Machine-learning estimates, not calculations

Compound, Method, Remark, Work of separation [J/m²]
film of cubic SrMg(100) on 6H silicon carbide (10-10), ML-predicted r2SCAN+rVV10, this method failed a lab check: work of separation, 3.08
I-43d Y2C3(110) on P-62m SrP(10-10), ML-predicted r2SCAN+rVV10, this method failed a lab check: work of separation, 1.72
I4/m Nb4N5(100) on Pnma Ca2GeO4(101), ML-predicted r2SCAN+rVV10, this method failed a lab check: work of separation, 1.72
film of monoclinic Cu6Sn5(001) on tetragonal Zr3Si(100), ML-predicted r2SCAN+rVV10, -, 3
film of orthorhombic nickel monosilicide (001) on cubic ytterbium(111), ML-predicted r2SCAN+rVV10, -, 2.81
CuPd(110) on a FeB-structured hafnium monosilicide (210) substrate, ML-predicted r2SCAN+rVV10, "this method has passed no lab check, and failed one on pairs that react", 3.64
P6422 TaSi2(10-11) on R-3c FeBO3(0001), ML-predicted r2SCAN+rVV10, this method failed a lab check: work of separation, 1.72
film of cubic actinium(110) on tetragonal lanthanum oxyfluoride (001), ML-predicted r2SCAN+rVV10, this method failed a lab check: work of separation, 0.91
film of cubic PrCd(111) on orthorhombic Pt2Ge3(100), ML-predicted r2SCAN+rVV10, -, 3.03
strontium(001) on an alumina(100) (β-gallia type) substrate, ML-predicted r2SCAN+rVV10, this method failed a lab check: a work of adhesion's change between two substrates, 0.42
film of cubic ZrMo2(111) on rhombohedral indium monoselenide (0001), ML-predicted r2SCAN+rVV10, this method failed a lab check: work of separation, 2.09
film of tetragonal iron platinum (100) on cubic vanadium dihydride (110), ML-predicted r2SCAN+rVV10, -, 3.67